{"compound": "C₆H₄IN₃", "space_group": "#14", "method": "ML-r2SCAN + SOC", "spin splitting of the valence band [meV]": 0.0}
{"compound": "MnV₄As₃O₁₂F₇", "space_group": "#8", "method": "ML-r2SCAN+U", "spontaneous magnetization [T]": 0.21}
{"compound": "BWO₃", "space_group": "#74", "method": "ML-r2SCAN+U shifted to the HSE06 gap", "refractive index n_c at 589 nm": 2.2}
{"compound": "BaCs₂SnSeS₃", "space_group": "#1", "method": "ML-r2SCAN+rVV10 and r2SCAN", "hydrostatic piezoelectric strain coefficient (magnitude) [pC/N]": 1.8}
{"compound": "Sr3Ag7B2", "space_group": "Imm2", "method": "ML-r²SCAN", "elastic stiffness C44 [GPa]": 19}
{"compound": "Pt2WO6", "space_group": "C2/m", "system": "(110) surface", "method": "ML-r²SCAN", "predicted band gap at the surface [eV]": 0.4}
{"compound": "K₃TaO₄", "space_group": "#15", "system": "K_Ta, optimal growth conditions for forming the defect", "method": "ML-r2SCAN with HSE06 band edges", "remark": "further charges may be stable", "E_form at the VBM (q = +1) [eV]": 2.2}
{"compound": "LiTlSe2O7", "space_group": "P21", "method": "ML-r2SCAN + SOC", "spin-splitting parameter α of the conduction band [eV Å]": 0.155}